Estimates, from a fitted model

Columns: ML-estimated volume per atom [Å³ per atom]; ML-estimated ΔH_f [eV/at.]
Te0.03Re0.97As2H18C6Cl4 (space group P21/c): 12.17, -0.21
Lu2Ta3Si15 (space group P63/mcm): 15.58, -0.40
BaDyClO2: 19.85, -3.44
InFeNi2: 13.42, -0.15
TiGeH2O5: 10.40, -2.07
Cs2AgRhF6: 17.48, -2.26
Na11Li2Ti3: 32.8, 0.07
Li13TbGe4O16: 10.45, -2.39